Estimates from a network trained on simulations for materials that may not exist (not calculations)

ML-r²SCAN run on K2Na3B3 in P6/mmm finished: predicted band gap = 0.0 eV
ML-r²SCAN run on OsCo3(10-10) in P63/mmc finished: work function = 4.8 eV
ML-r²SCAN run on Al4BiSb3 in R3m finished: bulk modulus = 53 GPa
ML-r2SCAN+rVV10 run on Tb5Mg2Mn8S12F7 in Imm2 finished: bulk modulus = 81 GPa
ML-HSE run on Pb3InTe4 in P21 finished: predicted band gap = 0.0 eV
ML-r²SCAN run on Ni-W amorphous alloy (26 at.% W, balance Ni) (remark: a learned potential made the glass) finished: formation energy = 0.1 eV/atom
ML-HSE run on BaCoPu2S4 in Cmcm finished: predicted band gap = 0.0 eV
ML-HSE06 + SOC run on In0.375Al0.1875Ga0.4375As–InGaAs (68.75% In) heterointerface grown on InP(001) (remark: this method failed a lab check) finished: electron barrier from the first layer into the second = -0.3 eV
ML-r2SCAN+rVV10 run on a-Te-P-Sn-Sb (22 at.% P, 19 at.% Sn and 15 at.% Sb, balance Te) (remark: a learned potential made the glass) finished: density = 5.5 g/cm³
ML-r2SCAN+rVV10 run on Ag (110) contact to 1L-MoTe2 finished: unrelaxed work of separation = 0.8 J/m²
ML-r2SCAN+rVV10 run on amorphous germanium aluminum oxide (Ge0.87Al0.13O1.935) (remark: a learned potential made the glass) finished: density = 3.6 g/cm³
ML-r²SCAN run on In7GaSe20 in Cm, neutral gallium vacancy, gallium chemical potential at its upper limit finished: defect formation energy = 2.9 eV
ML-r²SCAN run on Tl2MnCl4F2(101) in I4/mmm finished: adsorption energy of H by r2SCAN = -0.3 eV
ML-r2SCAN+rVV10 with HSE06 band edges run on I4/mcm Ir3Si(001) on Imma SiB3(010) (remark: this method failed a lab check) finished: electron barrier = 0.9 eV
ML-r²SCAN run on WRh3 on Ge(110) finished: interface energy = 0.3 J/m²
ML-HSE run on Sn2GeI6(10-14) in R-3, from the bulk band edges finished: ionization energy = 6.0 eV